Approximate values: calculated results with some random noise added.

According to approximate HSE06 hybrid DFT, the dopant energy on the Ga sublattice deep inside GaAs, relative to the primary interface site for Zn substituting for Al or Ga at the AlAs/GaAs(001) interface (1.56 x 10^14 cm^-2) equals about -0.06 eV.
When a P42/mnm ZnSb2O6 (101)/F-43m BeS (110) stack is treated with approximate r2SCAN+rVV10, the work of separation is 1.39 J m-2.
The approximate r2SCAN meta-GGA data give the metastable (0/1−) defect level above the top of the valence band for a Mg atom occupying a Zr lattice site (MgZr) in m-zirconia as 1.0 eV.
The entry for a pair made of an Y atom occupying a Hf lattice site and a Ba atom occupying a Hf lattice site (YHf–BaHf) in m-hafnium oxide records the approximate HSE06 hybrid DFT pairing energy (positive means attraction) for Ba(Hf) (q = -2) + Y(Hf) (q = -1) → (Ba(Hf)-Y(Hf)) (q = -3) as about -0.10 eV.
